Estimates, from a fitted model

Columns: ML-estimated H_V [GPa]; ML-estimated formation enthalpy per atom [eV/atom]
Co3N (space group Pmmn) | 7.5, 0.02
FeSnRhO | 5.0, -0.85
Na5TaO5 | 3.4, -2.28
MgSi2 | 5.0, -0.03
La10Sb19 | 2.7, -0.98
Ti0.7Zr0.3B2 (space group P6/mmm) | 25, -1.08
HgRh | 1.6, 0.00
MoSb | 5.4, -0.07